Surrogate-model predictions

Formula & Symmetry & System & Functional & Result \\
\hline
m-hafnia & - & (Li$_{i}$–Nb$_{Hf}$) defect complex & ML-predicted HSE06 hybrid DFT & complex binding energy (Nb$_{Hf}^{+1}$ + Li$_{i}^{+1}$ ⇌ (Nb$_{Hf}$–Li$_{i}$)$^{+2}$, positive = bound) -0.09 eV \\
alpha-aluminum oxide & R-3c & (Cr$_{i}$–Hf$_{Al}$) defect complex & ML-HSE06 hybrid DFT & complex binding energy (neutral defects, positive = bound) 1.49 eV \\
wurtzite AlN & P63mc & Se on N's site next to interstitial N & ML-estimated HSE06 hybrid DFT & complex binding energy (neutral defects, positive = bound) 3.58 eV \\